Machine-learning estimates, not calculations

Q: What does ML-r2SCAN+rVV10 give for a film of TiRe(111) on wurtzite CuI(0001)B (remark: this method failed a lab check: work of separation)?
A: The W_sep is 1.97 J m⁻².

Q: What does ML-r2SCAN+rVV10 give for Fd-3m Ge(110) on P63/mmc LaSeF(10-10)?
A: The W_sep is 0.53 J m⁻².

Task: estimate the ML-r2SCAN+rVV10 result for a film of AlP(110) on AlGaAs2(112) [zincblende (110)].
Answer: W_sep 2.06 J m⁻²

Task: estimate the ML-r2SCAN+rVV10 result for the SnO2(110)/Rh(111) interface (remark: this method failed a lab check: a work of adhesion's change between two substrates).
Answer: W_sep 1.84 J m⁻²

Q: What does ML-r2SCAN+rVV10 give for Pa-3 PdSb2(110) on I4/mcm TiSb2(101)?
A: The W_sep is 1.7 J m⁻².

Task: estimate the ML-r2SCAN+rVV10 result for P42/mnm MgH2(100) on I4/mmm Sr4P2O(101).
Answer: W_sep 0.78 J m⁻²

Q: What does ML-r2SCAN+rVV10 give for C2/m TaSb2(10-1) on P6/mmm ZrB2(0001)?
A: The W_sep is 2.72 J m⁻².

Task: estimate the ML-r2SCAN+rVV10 result for a film of ZrIr3(100) on CaZn2As2(10-11) (remark: this method failed a lab check: work of separation).
Answer: W_sep 3.04 J m⁻²

Q: What does ML-r2SCAN+rVV10 give for a film of TiTc(111) on Na2S(111) (remark: this method failed a lab check: work of separation)?
A: The W_sep is 1.34 J m⁻².

Q: What does ML-r2SCAN+rVV10 give for a film of Ba3V2O8(01-12) on KLaTe2(10-14)?
A: The W_sep is 0.55 J m⁻².

Q: What does ML-r2SCAN+rVV10 give for a film of VNi3(001) on ScTaO4(110) (remark: this method failed a lab check: work of separation)?
A: The W_sep is 1.77 J m⁻².

Task: estimate the ML-r2SCAN+rVV10 result for a film of ScB2(10-11) on Ta5N6(0001).
Answer: W_sep 3.04 J m⁻²

Task: estimate the ML-r2SCAN+rVV10 result for a film of Ti2GaC(0001) on V2B3(010).
Answer: W_sep 4.47 J m⁻²

Task: estimate the ML-r2SCAN+rVV10 result for a film of ZnAl2O4(100) on NaLuS2(10-14).
Answer: W_sep 1.58 J m⁻²

Q: What does ML-r2SCAN+rVV10 give for a film of IrGe(001) on TbMg(100)?
A: The W_sep is 3.6 J m⁻².

Task: estimate the ML-r2SCAN+rVV10 result for Fm-3m Ar(100) on Pna21 CdP2(010).
Answer: W_sep 0.17 J m⁻²